Estimated by a model fitted to DFT

Formula; Case; Method; Result
monoclinic HfO2; interstitial Be next to interstitial F; surrogate HSE06; binding energy evaluated at the host's own trapped hole's level -0.12 eV
4H-SiC; S on C's site next to interstitial Be; ML-estimated HSE06; pair binding energy (S_C(+2) + Be_i(+2) → S_C–Be_i(+4)) -1.9 eV